# Estimates from a network trained on simulations for possibly hypothetical materials (not simulated directly)

When amorphous Sb57Ta37Y6 oxynitride with 20% N is calculated with an ML model of a learned potential, the ρ is 5.97 g cm⁻³. We ran ML-r2SCAN with HSE06 band edges on the interface between NiSi and GaN(10-10) (remark: this method failed a lab check) and found that its electron injection barrier is 0.79 eV. We ran ML-r2SCAN on La<sub>2</sub>HfO<sub>4</sub> (Pmm2, No. 25) and found that its estimated band gap is 0.00 eV. We ran ML-r2SCAN on the (0001) face of VRhZn<sub>6</sub> (P-3m1, No. 164) and found that its work function φ is 4.45 eV. We ran ML-r2SCAN+rVV10 on the KCl(001) (rock salt type)/Cd(0001) interface (remark: this method failed a lab check) and found that its separation work is 0.27 J/m^2. When amorphous Mo76Nb14Ti10 oxide is calculated with ML-r2SCAN with HSE06's shift (remark: a learned potential made the glass; this method failed a lab check), the estimated Tauc gap is 3.92 eV. We ran ML-r2SCAN+rVV10 on a dilute Cu solute in Bi (R-3m) and found that its solution energy relative to the elemental solute is 1.65 eV. We ran an ML model of the study of a defect (r2SCAN, against HSE06's band edges) on a Sb-for-Sn substitution in Cd<sub>2</sub>SnSiP<sub>4</sub> (I-4, No. 82) (remark: further charges may be stable) and found that its ΔE<sub>f</sub> of the defect at midgap under optimal growth conditions for its formation is 1.00 eV. We ran ML-r2SCAN+rVV10 on Te<sub>0.35</sub>Se<sub>0.24</sub>Sb<sub>0.23</sub>Sn<sub>0.18</sub> glass (remark: a learned potential made the glass) and found that its formation energy E<sub>f</sub> is -0.14 eV/atom. When Cr4TeRuS6O30 (P3m1) is calculated with ML-r2SCAN (remark: without LO-TO splitting), the highest phonon wavenumber at q = 0 (without LO–TO splitting) is 1255 cm⁻¹. When Mg<sub>8</sub>Ir<sub>2</sub>Zn (C2/m, No. 12) is calculated with ML-r2SCAN, the ΔE<sub>f</sub> is -0.22 eV/atom. When Na<sub>4</sub>Cd<sub>3</sub>V<sub>3</sub>O<sub>12</sub>Cl (P-43n, No. 218) is calculated with ML-HSE06, the estimated band gap is 4.95 eV. We ran ML-r2SCAN+rVV10 with HSE06 band edges on CuAu(101) on Li3PO4(110) (lithiophosphate structure) and found that its electron injection barrier is 5.02 eV. We ran ML-r2SCAN on SrNbGaCuPd<sub>2</sub> (P2<sub>1</sub>/m, No. 11) and found that its Drude plasma frequency is 2.92 eV. We ran ML-r2SCAN+D3 on As<sub>0.46</sub>Ge<sub>0.24</sub>S<sub>0.2</sub>Te<sub>0.1</sub> glass (remark: a learned potential made the glass) and found that its energy of formation is 0.02 eV/atom. We ran an ML model of a dielectric-dependent hybrid+SOC on the β-Ga<sub>1.25</sub>Al<sub>0.75</sub>O<sub>3</sub>/β-Al<sub>1.25</sub>In<sub>0.25</sub>Ga<sub>0.5</sub>O<sub>3</sub> heterojunction grown on β-Al<sub>0.5</sub>In<sub>0.25</sub>Ga<sub>1.25</sub>O<sub>3</sub>(−201) (remark: this method failed a lab check) and found that its conduction band offset (β-Al<sub>1.25</sub>In<sub>0.25</sub>Ga<sub>0.5</sub>O<sub>3</sub> relative to β-Al<sub>0.75</sub>Ga<sub>1.25</sub>O<sub>3</sub>) is 0.22 eV.